ML estimates for possibly hypothetical materials (not first-principles results).

* Ca₃Po₂S (space group Cc, #9), Caᵢ, at the allowed chemical potentials that minimize its formation energy: ML-r2SCAN+rVV10 with HSE06 band edges (remark: further charges may be stable) defect formation energy ΔHD,q (q = +2, EF = EV) -1.40 eV
* TlP₄N₇ (space group Pmn2₁, #31), As_N, at the allowed chemical potentials that minimize its formation energy: ML-r2SCAN with HSE06 band edges (remark: further charges may be stable) defect formation energy ΔHD,q (q = +2, EF = EV) 1.00 eV
* ScGa3N4 (space group Cm), Mg on Ga's site, in the growth that favours it most: ML-r2SCAN with HSE06 band edges (remark: further charges may be stable) defect formation energy ΔHD,q (q = +2, EF = EV) 1.51 eV
* NaSi (space group C2/c), Al on Si's site, in the growth that favours it most: ML-r2SCAN with HSE06 band edges (remark: further charges may be stable) defect formation energy ΔHD,q (q = +2, EF = EV) 1.08 eV
* tetragonal lithium metaborate, Ge_Li, at the allowed chemical potentials that minimize its formation energy: ML-r2SCAN with HSE06 band edges (remark: further charges may be stable) defect formation energy ΔHD,q (q = +2, EF = EV) -3.31 eV
* olivine-type calcium thiosilicate, Se_Ca, at the allowed chemical potentials that minimize its formation energy: ML-r2SCAN with HSE06 band edges (remark: further charges may be stable) defect formation energy ΔHD,q (q = +2, EF = EV) -0.16 eV
* Sr2Y2O5 (space group P-3m1), interstitial Sr, in the growth that favours it most: ML-r2SCAN with HSE06 band edges (remark: further charges may be stable) defect formation energy ΔHD,q (q = +2, EF = EV) -3.06 eV
* Cu₂GaAlF₄ (space group I4̄2m, #121), Cr_Cu, at the allowed chemical potentials that minimize its formation energy: ML-r2SCAN with HSE06 band edges (remark: further charges may be stable) defect formation energy ΔHD,q (q = +2, EF = EV) 1.43 eV